Estimated by a model fitted to DFT

NiF₂(100) on LaGaO₃(001) was studied in ML-predicted r2SCAN+rVV10, where its work of separation equals 1.7 J/m². Within ML-predicted r2SCAN+rVV10, P42/mnm RuO2(110) on P3m1 CuScS2(11-20) (remark: this method failed a lab check: work of separation) is found to have a work of separation of 1.9 J/m². Within ML-predicted r2SCAN+rVV10, Mo₂GaC(0001) on NbAs(001) is found to have a work of separation of 5.1 J/m². Within ML-predicted r2SCAN+rVV10, P63/mmc Ti2GaC(0001) on P-3m1 Ge2As2Te5(0001) (remark: this method failed a lab check: work of separation) is found to have a work of separation of 2.6 J/m². Within ML-predicted r2SCAN+rVV10, TiAl₃(001) on ScRh₃(100) is found to have a work of separation of 6.4 J/m². Within ML-predicted r2SCAN+rVV10, Mo₂N(100) on Cu₃Sn(001) is found to have a work of separation of 2.6 J/m². Within ML-predicted r2SCAN+rVV10, Nb₃Ge(100) on ThN(100) is found to have a work of separation of 3 J/m². Pna21 BeSiN2(010) on Pnma Sr2Ge(100) was studied in ML-predicted r2SCAN+rVV10, where its work of separation equals 1.5 J/m². Within ML-predicted r2SCAN+rVV10, TaSb₂(101̄) on VN(100) is found to have a work of separation of 1.1 J/m². Within ML-predicted r2SCAN+rVV10, Ta(110) bonded to MnP-type NiGe(011) (remark: this method has passed no lab check, and failed one on pairs that react) is found to have a work of separation of 3.7 J/m². Cmmm Ta5B6(010) on P21/c HfO2(11-1) was studied in ML-predicted r2SCAN+rVV10 (remark: this method failed a lab check: work of separation), where its work of separation equals 1.9 J/m². Within ML-predicted r2SCAN+rVV10, Pb(001) bonded to berlinite-type AlPO₄(101̄2) (remark: this method failed a lab check: a work of adhesion's change between two substrates) is found to have a work of separation of 0.3 J/m². Within ML-predicted r2SCAN+rVV10, PrH₂(111) on TaSb₂(001) is found to have a work of separation of 2.1 J/m². Within ML-predicted r2SCAN+rVV10, ScPt(110) on RuSi(110) (remark: this method failed a lab check: work of separation) is found to have a work of separation of 3.7 J/m². Within ML-predicted r2SCAN+rVV10, Y₂C(101̄4) on NaN₃(011̄2) (remark: this method failed a lab check: work of separation) is found to have a work of separation of 0.9 J/m². Pt(001) on CoSi(110) (FeSi structure) was studied in ML-predicted r2SCAN+rVV10 (remark: this method has passed no lab check, and failed one on pairs that react), where its work of separation equals 4.2 J/m². Within ML-predicted r2SCAN+rVV10, BaMoO₃(110) on Sm₂O₂Se(011̄1) (remark: this method failed a lab check: work of separation) is found to have a work of separation of 1.3 J/m². Within ML-predicted r2SCAN+rVV10, P4/mmm BaNb4O6(100) on Cmcm VB(010) is found to have a work of separation of 6.2 J/m². Within ML-predicted r2SCAN+rVV10, NdHg(110) on ScPt₃(100) is found to have a work of separation of 3.3 J/m². Ta₂Ni(110) on Ga(001) was studied in ML-predicted r2SCAN+rVV10, where its work of separation equals 3.7 J/m². Co₂B(101) on Ni(110) was studied in ML-predicted r2SCAN+rVV10, where its work of separation equals 3.5 J/m². R-3m BaTiF6(11-20) on P4/nmm LaCuOSe(102) was studied in ML-predicted r2SCAN+rVV10, where its work of separation equals 0.6 J/m². I4122 CdAs2(100) on Fm-3m ZrO2(111) was studied in ML-predicted r2SCAN+rVV10, where its work of separation equals 0.6 J/m². Within ML-predicted r2SCAN+rVV10, Ba₂Nb₅O₉(001) on ZnTe(110) (remark: this method failed a lab check: work of separation) is found to have a work of separation of 0.7 J/m².